Surrogate-model predictions

formula & functional & ideal work of separation (W$_{sep}$) [J/m²] \\
\hline
BaSnO$_{3}$(100)/cubic C(111) stack & estimated r2SCAN+rVV10 & 3.15 \\